Machine-learning estimates for materials that may not exist (not calculations).

With ML-HSE06 + spin-orbit coupling, we obtain for MgS$_{0.4375}$Se$_{0.5}$Te$_{0.0625}$/GaAs on a (001) Zn$_{0.0625}$Cd$_{0.9375}$S substrate (remark: this method failed a lab check) a conduction-band offset (GaAs minus MgS$_{0.4375}$Se$_{0.5}$Te$_{0.0625}$) of -0.71 eV.
With ML-HSE06 + spin-orbit coupling, we obtain for AlGaN (93.75% Al)/In$_{0.0625}$Al$_{0.75}$Ga$_{0.1875}$N on a (10−10) Al$_{0.1875}$Ga$_{0.8125}$N substrate (remark: this method failed a lab check) a conduction-band offset (In$_{0.0625}$Al$_{0.75}$Ga$_{0.1875}$N minus Al$_{0.9375}$Ga$_{0.0625}$N) of -0.51 eV.
Calculations on In0.125Al0.8125Ga0.0625As/In0.375Ga0.625P on GaAs(001) with ML-HSE06 + spin-orbit coupling (remark: this method failed a lab check) yield a conduction-band offset (In$_{0.375}$Ga$_{0.625}$P minus In$_{0.125}$Al$_{0.8125}$Ga$_{0.0625}$As) of 0.03 eV.
Calculations on GaN/InAlN (6.25% In) on a (10−10) ZnO substrate with ML-HSE06 + spin-orbit coupling (remark: this method failed a lab check) yield a conduction-band offset (In$_{0.0625}$Al$_{0.9375}$N minus GaN) of 0.82 eV.
With ML-HSE06 + spin-orbit coupling, we obtain for Al0.5Ga0.5As0.4375P0.5625/In0.0625Al0.8125Ga0.125As0.1875P0.8125 on Si0.65625Ge0.34375(001) (remark: this method failed a lab check) a conduction-band offset (In$_{0.0625}$Al$_{0.8125}$Ga$_{0.125}$As$_{0.1875}$P$_{0.8125}$ minus Al$_{0.5}$Ga$_{0.5}$As$_{0.4375}$P$_{0.5625}$) of -0.22 eV.
Calculations on CdMgS (75% Cd)/ZnMgTe (43.75% Zn) on a (001) ZnTe substrate with ML-HSE06 + spin-orbit coupling (remark: this method failed a lab check) yield a conduction-band offset (Zn$_{0.4375}$Mg$_{0.5625}$Te minus Cd$_{0.75}$Mg$_{0.25}$S) of 1.23 eV.
With ML-HSE06 + spin-orbit coupling, we obtain for AlAs/In0.625Ga0.375P on In0.3125Ga0.6875As(110) (remark: this method failed a lab check) a conduction-band offset (In$_{0.625}$Ga$_{0.375}$P minus AlAs) of -0.34 eV.
With ML-HSE06 + spin-orbit coupling, we obtain for ZnCdSe (56.25% Zn)/GaAsSb (68.75% Sb) on a (110) InP substrate (remark: this method failed a lab check) a conduction-band offset (GaAs$_{0.3125}$Sb$_{0.6875}$ minus Zn$_{0.5625}$Cd$_{0.4375}$Se) of 0.40 eV.
Calculations on SiGe (28.125% Ge)/Zn$_{0.25}$Cd$_{0.1875}$Mg$_{0.5625}$S on a (001) GaAs substrate with ML-HSE06 + spin-orbit coupling (remark: this method failed a lab check) yield a conduction-band offset (Zn$_{0.25}$Cd$_{0.1875}$Mg$_{0.5625}$S minus Si$_{0.71875}$Ge$_{0.28125}$) of 0.42 eV.
With ML-HSE06 + spin-orbit coupling, we obtain for InAs/In0.25Ga0.75As0.5625Sb0.4375 on InP(001) (remark: this method failed a lab check) a conduction-band offset (In$_{0.25}$Ga$_{0.75}$As$_{0.5625}$Sb$_{0.4375}$ minus InAs) of 0.49 eV.
Calculations on CdS/In$_{0.4375}$Ga$_{0.5625}$As$_{0.6875}$Sb$_{0.3125}$ on a (110) Hg$_{0.1875}$Cd$_{0.8125}$S substrate with ML-HSE06 + spin-orbit coupling (remark: this method failed a lab check) yield a conduction-band offset (In$_{0.4375}$Ga$_{0.5625}$As$_{0.6875}$Sb$_{0.3125}$ minus CdS) of 0.15 eV.
With ML-HSE06 + spin-orbit coupling, we obtain for In0.25Ga0.75As/In0.3125Al0.6875As0.125P0.875 on GaAs0.9375P0.0625(001) (remark: this method failed a lab check) a conduction-band offset (In$_{0.3125}$Al$_{0.6875}$As$_{0.125}$P$_{0.875}$ minus In$_{0.25}$Ga$_{0.75}$As) of 0.27 eV.
Calculations on Al$_{0.5625}$Ga$_{0.4375}$As$_{0.5}$P$_{0.5}$/GaP on a (001) GaAs substrate with ML-HSE06 + spin-orbit coupling (remark: this method failed a lab check) yield a conduction-band offset (GaP minus Al$_{0.5625}$Ga$_{0.4375}$As$_{0.5}$P$_{0.5}$) of -0.07 eV.
With ML-HSE06 + spin-orbit coupling, we obtain for CdS$_{0.25}$Se$_{0.4375}$Te$_{0.3125}$/In$_{0.375}$Al$_{0.625}$As$_{0.6875}$Sb$_{0.3125}$ on a (001) GaSb substrate (remark: this method failed a lab check) a conduction-band offset (In$_{0.375}$Al$_{0.625}$As$_{0.6875}$Sb$_{0.3125}$ minus CdS$_{0.25}$Se$_{0.4375}$Te$_{0.3125}$) of 0.53 eV.
Calculations on Si$_{0.875}$Ge$_{0.03125}$Sn$_{0.09375}$/Ge on a (001) Si substrate with ML-HSE06 + spin-orbit coupling (remark: this method failed a lab check) yield a conduction-band offset (Ge minus Si$_{0.875}$Ge$_{0.03125}$Sn$_{0.09375}$) of 0.42 eV.
With ML-HSE06 + spin-orbit coupling, we obtain for InGaAs (87.5% In)/GaAsP (37.5% P) on a (001) GaAs substrate (remark: this method failed a lab check) a conduction-band offset (GaAs$_{0.625}$P$_{0.375}$ minus In$_{0.875}$Ga$_{0.125}$As) of 0.78 eV.
With ML-HSE06 + spin-orbit coupling, we obtain for Al0.1875Ga0.8125As0.4375P0.5625/In0.5Al0.375Ga0.125As on GaAs(001) (remark: this method failed a lab check) a conduction-band offset (In$_{0.5}$Al$_{0.375}$Ga$_{0.125}$As minus Al$_{0.1875}$Ga$_{0.8125}$As$_{0.4375}$P$_{0.5625}$) of -0.25 eV.
With ML-HSE06 + spin-orbit coupling, we obtain for GaPSb (68.75% Sb)/InGaAs (81.25% In) on a (001) InP substrate (remark: this method failed a lab check) a conduction-band offset (In$_{0.8125}$Ga$_{0.1875}$As minus GaP$_{0.3125}$Sb$_{0.6875}$) of -0.83 eV.
With ML-HSE06 + spin-orbit coupling, we obtain for In$_{0.1875}$Ga$_{0.8125}$As$_{0.6875}$Sb$_{0.3125}$/Al$_{0.8125}$Ga$_{0.1875}$As$_{0.6875}$P$_{0.3125}$ on a (001) InP substrate (remark: this method failed a lab check) a conduction-band offset (Al$_{0.8125}$Ga$_{0.1875}$As$_{0.6875}$P$_{0.3125}$ minus In$_{0.1875}$Ga$_{0.8125}$As$_{0.6875}$Sb$_{0.3125}$) of 0.28 eV.
Calculations on InAlAs (12.5% In)/AlAsSb (56.25% Sb) on a (001) InP substrate with ML-HSE06 + spin-orbit coupling (remark: this method failed a lab check) yield a conduction-band offset (AlAs$_{0.4375}$Sb$_{0.5625}$ minus In$_{0.125}$Al$_{0.875}$As) of 0.22 eV.
With ML-HSE06 + spin-orbit coupling, we obtain for Zn$_{0.9375}$Cd$_{0.0625}$S$_{0.375}$Se$_{0.625}$/GaAs on a (001) AlAs$_{0.9375}$Sb$_{0.0625}$ substrate (remark: this method failed a lab check) a conduction-band offset (GaAs minus Zn$_{0.9375}$Cd$_{0.0625}$S$_{0.375}$Se$_{0.625}$) of -0.12 eV.
With ML-HSE06 + spin-orbit coupling, we obtain for InAlSb (25% In)/InGaSb (68.75% In) on a (001) GaSb substrate (remark: this method failed a lab check) a conduction-band offset (In$_{0.6875}$Ga$_{0.3125}$Sb minus In$_{0.25}$Al$_{0.75}$Sb) of -0.65 eV.
With ML-HSE06 + spin-orbit coupling, we obtain for In0.4375Al0.5625As0.25Sb0.75/Al0.75Ga0.25Sb on GaSb(001) (remark: this method failed a lab check) a conduction-band offset (Al$_{0.75}$Ga$_{0.25}$Sb minus In$_{0.4375}$Al$_{0.5625}$As$_{0.25}$Sb$_{0.75}$) of 0.26 eV.
With ML-HSE06 + spin-orbit coupling, we obtain for Zn$_{0.5625}$Cd$_{0.4375}$S$_{0.75}$Te$_{0.25}$/InGaAs (18.75% In) on a (001) In$_{0.125}$Al$_{0.875}$As substrate (remark: this method failed a lab check) a conduction-band offset (In$_{0.1875}$Ga$_{0.8125}$As minus Zn$_{0.5625}$Cd$_{0.4375}$S$_{0.75}$Te$_{0.25}$) of -0.10 eV.
Calculations on InGaAs (12.5% In)/In$_{0.25}$Al$_{0.1875}$Ga$_{0.5625}$As on a (110) InP substrate with ML-HSE06 + spin-orbit coupling (remark: this method failed a lab check) yield a conduction-band offset (In$_{0.25}$Al$_{0.1875}$Ga$_{0.5625}$As minus In$_{0.125}$Ga$_{0.875}$As) of 0.21 eV.
With ML-HSE06 + spin-orbit coupling, we obtain for In$_{0.0625}$Al$_{0.125}$Ga$_{0.8125}$As/Al$_{0.6875}$Ga$_{0.3125}$As$_{0.375}$P$_{0.625}$ on a (001) In$_{0.0625}$Al$_{0.9375}$P substrate (remark: this method failed a lab check) a conduction-band offset (Al$_{0.6875}$Ga$_{0.3125}$As$_{0.375}$P$_{0.625}$ minus In$_{0.0625}$Al$_{0.125}$Ga$_{0.8125}$As) of -0.22 eV.
Calculations on HgZnS (50% Hg)/GaAsSb (6.25% Sb) on a (001) AlP$_{0.875}$Sb$_{0.125}$ substrate with ML-HSE06 + spin-orbit coupling (remark: this method failed a lab check) yield a conduction-band offset (GaAs$_{0.9375}$Sb$_{0.0625}$ minus Hg$_{0.5}$Zn$_{0.5}$S) of 0.78 eV.
With ML-HSE06 + spin-orbit coupling, we obtain for SiSn (43.75% Sn)/Sn on a (001) Ge substrate (remark: this method failed a lab check) a conduction-band offset (Sn minus Si$_{0.5625}$Sn$_{0.4375}$) of 0.14 eV.
With ML-HSE06 + spin-orbit coupling, we obtain for Ge/Hg$_{0.3125}$Cd$_{0.0625}$Mg$_{0.625}$S$_{0.3125}$Se$_{0.6875}$ on a (001) Zn$_{0.4375}$Cd$_{0.5625}$Se substrate (remark: this method failed a lab check) a conduction-band offset (Hg$_{0.3125}$Cd$_{0.0625}$Mg$_{0.625}$S$_{0.3125}$Se$_{0.6875}$ minus Ge) of 0.05 eV.
Calculations on InGaAs (12.5% In)/ZnCdS (37.5% Zn) on a (110) AlAs substrate with ML-HSE06 + spin-orbit coupling (remark: this method failed a lab check) yield a conduction-band offset (Zn$_{0.375}$Cd$_{0.625}$S minus In$_{0.125}$Ga$_{0.875}$As) of -0.21 eV.
With ML-HSE06 + spin-orbit coupling, we obtain for HgMgS (18.75% Hg)/In$_{0.1875}$Ga$_{0.8125}$As$_{0.75}$Sb$_{0.25}$ on a (001) GaAs$_{0.8125}$P$_{0.1875}$ substrate (remark: this method failed a lab check) a conduction-band offset (In$_{0.1875}$Ga$_{0.8125}$As$_{0.75}$Sb$_{0.25}$ minus Hg$_{0.1875}$Mg$_{0.8125}$S) of -0.02 eV.
With ML-HSE06 + spin-orbit coupling, we obtain for In$_{0.3125}$Al$_{0.6875}$As$_{0.125}$P$_{0.875}$/Al$_{0.1875}$Ga$_{0.8125}$As$_{0.75}$P$_{0.25}$ on a (001) GaAs substrate (remark: this method failed a lab check) a conduction-band offset (Al$_{0.1875}$Ga$_{0.8125}$As$_{0.75}$P$_{0.25}$ minus In$_{0.3125}$Al$_{0.6875}$As$_{0.125}$P$_{0.875}$) of 0.23 eV.